F-terminated diamond (110) with a Sc3CoC4 overlayer; ML-r²SCAN; interfacial energy per unit area (γ_int) -4.52 J/m2
RuZn3 on ZnO(000-1); ML-r²SCAN; interfacial energy per unit area (γ_int) 1.11 J/m2
Ta5As4 on GaN(000-1); ML-r²SCAN; interfacial energy per unit area (γ_int) 1.41 J/m2
NbGe2 on AlSb(001); ML-r²SCAN; interfacial energy per unit area (γ_int) 1.23 J/m2
F-terminated diamond (110) with a ScNi2Ga overlayer; ML-r²SCAN; interfacial energy per unit area (γ_int) -4.31 J/m2
ZrIr2 on AlGaN2(0001); ML-r²SCAN; interfacial energy per unit area (γ_int) 1.19 J/m2
Ge (111) with a Pt3Pb overlayer; ML-r²SCAN; interfacial energy per unit area (γ_int) -1.08 J/m2
Y2Au on ZnO(0001); ML-r²SCAN; interfacial energy per unit area (γ_int) -5.98 J/m2